Estimates, from a fitted model

Columns: ML-estimated band-gap energy [eV]; ML-estimated Young modulus [GPa]; ML-estimated θ_D [K]; ML-estimated melting point [K]
Ba3GdInS1.8Se4.2 = 2.51 58 202 1600
Ir0.02H2S13C5.98 = 2.33 13.6 197 430
FeSrSO = 1.41 83 312 1700
SiTb3CuS7 = 2.51 96 308 1500
Cs0.1K0.9ICl2 = 2.54 13.0 131 510
Ba0.62Mn0.38GeN2 = 2.30 148 405 1600
GaEuAsO (#129) = 0.98 91 265 1600
Sn2TbK10Sb7 = 0.75 24.1 168 970
Mn6H12S6O24 = 5.07 46.8 369 760
Ag3Nb2NaSe12 = 1.30 34.3 180 900
Rb0.97K0.03CeTe2 = 2.02 34.6 154 1500
Ga2S = 1.44 72 303 840
ErMn0.06P0.94S4 = 2.75 51 260 1200
RbH3Mo2O6 = 2.38 61 315 920
Ba0.8Sr0.2La2Se4 = 2.21 71 222 1800
GaCd2LiO4 = 3.11 88 352 1700
CuAl0.88Ga0.12O2 = 3.33 209 592 1800
Cd3InSiAgTe7 = 1.21 38.1 159 1000
BeTm5ClO8 = 5.64 161 386 2300
DyB(SbO4)2 = 3.51 153 426 1600
Cd2CsCl3 = 3.59 22.5 149 680
ZnCu1.95Ag0.05SiTe4 = 1.42 63 229 1100
Tl2SbP2S7 (#15) = 2.22 25.6 170 750
EuKGeSe4 = 1.39 29.3 164 1100